Estimates, from a fitted model

# ML-estimated formation enthalpy [eV/atom]; ML-estimated bulk modulus [gigapascals]
K₃AsS₄ | -1.04 19
V₄Te₈Re₂ | -0.36 42
FeMnO₃ (R3̄) | -1.87 180
TlCl3 (Pnma) | -0.81 13
K2W | 0.32 10
Rb₃SF | -1.87 23
Ce₀.₁Ti₀.₉C₀.₇₄O₀.₁₄ | -1.23 210
AgTiF₅ | -2.84 30
CuSeCl7 | -0.48 10
Gd₇O | -0.81 49
AlSe | -0.98 30
Li₂Zn(WO₄)₂ | -2.26 100
Ge₂Rh (Pa3̄) | -0.39 150
SbS | -0.27 27
Ba₀.₀₄Sr₁.₉₆Fe₂O₅ (Ima2) | -2.44 130
Mg0.2425Co0.7275Ga1.98O4 | -2.14 200